Surrogate-model predictions

orthorhombic YAlO3(100) covered by hexagonal LiO(11-20) / ML-r2SCAN+rVV10 / work of interfacial separation 1.9 J m-2
cubic AlAs(111)B covered by cubic LaH2(111) / ML-r2SCAN+rVV10 (remark: this method failed a lab check: work of separation) / work of interfacial separation 1.96 J m-2
orthorhombic Ir2Si(001) covered by hexagonal WN(10-10) / ML-r2SCAN+rVV10 / work of interfacial separation 1.58 J m-2
C2/c Cu6Sn5(100) on I4/mmm La2BiO2(101) / ML-r2SCAN+rVV10 / work of interfacial separation 1.16 J m-2
tetragonal La2O2Te(101) covered by rhombohedral NaYS2(10-11) / ML-r2SCAN+rVV10 / work of interfacial separation 0.78 J m-2
cubic PtAl(100) covered by tetragonal In(101) / ML-r2SCAN+rVV10 / work of interfacial separation 1.86 J m-2
Fm-3m NaBr(110) on Fd-3m MgAl2O4(100) / ML-r2SCAN+rVV10 / work of interfacial separation 0.87 J m-2
cubic GeTe(100) covered by orthorhombic YCuS2(100) / ML-r2SCAN+rVV10 / work of interfacial separation 0.34 J m-2
hexagonal AlN(10-10) covered by cubic PmPo(100) / ML-r2SCAN+rVV10 (remark: this method failed a lab check: work of separation) / work of interfacial separation 1.13 J m-2
Fm-3m Th(111) on P-62m TaN(10-11) / ML-r2SCAN+rVV10 / work of interfacial separation 3.34 J m-2
R-3m Y2C(0001) on P63mc ZnO(0001)B / ML-r2SCAN+rVV10 (remark: this method failed a lab check: work of separation) / work of interfacial separation 3.43 J m-2
Cu(111) on YB-ended YB2(11−21) (aluminium diboride structure) / ML-r2SCAN+rVV10 (remark: this method has passed no lab check, and failed one on pairs that react) / work of separation (WoS) 2.92 J m-2
tetragonal Ba2SnO4(001) covered by cubic PbTe(100) / ML-r2SCAN+rVV10 / work of interfacial separation 0.49 J m-2
orthorhombic Bi2TeO6(010) covered by cubic ScSe(100) / ML-r2SCAN+rVV10 (remark: this method failed a lab check: work of separation) / work of interfacial separation 3.18 J m-2
Pnma BaI2(101) on I41/amd TiO2(101) / ML-r2SCAN+rVV10 / work of interfacial separation 0.51 J m-2
cubic La(111) covered by orthorhombic TiGe2(010) / ML-r2SCAN+rVV10 / work of interfacial separation 2.45 J m-2
tetragonal Co2B(110) covered by monoclinic Ni3Sn4(001) / ML-r2SCAN+rVV10 / work of interfacial separation 3.45 J m-2
cubic Mo(111) covered by hexagonal Zr2InN(0001) / ML-r2SCAN+rVV10 / work of interfacial separation 3.91 J m-2
tetragonal NbAs(001) covered by hexagonal YCu5(0001) / ML-r2SCAN+rVV10 / work of interfacial separation 3.42 J m-2
tetragonal TiSb2(101) covered by orthorhombic FeAl6(100) / ML-r2SCAN+rVV10 / work of interfacial separation 1.67 J m-2
Sc(0001) on NaTaO3(120) (orthorhombic perovskite structure) / ML-r2SCAN+rVV10 (remark: this method failed a lab check: a work of adhesion's change between two substrates) / work of separation (WoS) 2.42 J m-2
tetragonal VNi3(112) covered by trigonal Ti3O(0001) / ML-r2SCAN+rVV10 / work of interfacial separation 5.32 J m-2
Cu3Au(111)/B-terminated MoB2(0001) (rhombohedral MoB2 structure) / ML-r2SCAN+rVV10 (remark: this method has passed no lab check, and failed one on pairs that react) / work of separation (WoS) 2.92 J m-2
orthorhombic Sr2PdO3(001) covered by hexagonal ScTe(10-10) / ML-r2SCAN+rVV10 (remark: this method failed a lab check: work of separation) / work of interfacial separation 0.31 J m-2